Estimates for ideal, clean interfaces

{"formula": "L12 NbRh₃(110) on cubic SrPd₂(100)", "xc": "ML-estimated r2SCAN+rVV10", "ideal work of separation (W_sep) [J/m²]": 3.11}
{"formula": "tetragonal SnO₂(100) on cubic Li₃Sb(110)", "xc": "ML-estimated r2SCAN+rVV10", "ideal work of separation (W_sep) [J/m²]": 1.93}
{"formula": "orthorhombic Nb₂B₃(010) on rhombohedral Ba₂PCl(101̄4)", "xc": "ML-estimated r2SCAN+rVV10", "remark": "this method failed a lab check: work of separation", "ideal work of separation (W_sep) [J/m²]": 1.45}
{"formula": "cubic Fe₃O₄(111) on cubic SrMg(100)", "xc": "ML-estimated r2SCAN+rVV10", "ideal work of separation (W_sep) [J/m²]": 2.59}
{"formula": "hexagonal Pt₂Ge(101̄1) on orthorhombic P(010)", "xc": "ML-estimated r2SCAN+rVV10", "remark": "this method failed a lab check: work of separation", "ideal work of separation (W_sep) [J/m²]": 1.52}
{"formula": "Fe(110)/LaGaO₃(120) interface", "xc": "ML-estimated r2SCAN+rVV10", "remark": "this method failed a lab check: a work of adhesion's change between two substrates", "separation work [J/m²]": 1.65}
{"formula": "cubic MgPd(110) on rhombohedral Bi(011̄5)", "xc": "ML-estimated r2SCAN+rVV10", "ideal work of separation (W_sep) [J/m²]": 1.25}
{"formula": "P63/mmc Ho(0001) on Fm-3m LaS(100)", "xc": "ML-estimated r2SCAN+rVV10", "ideal work of separation (W_sep) [J/m²]": 1.4}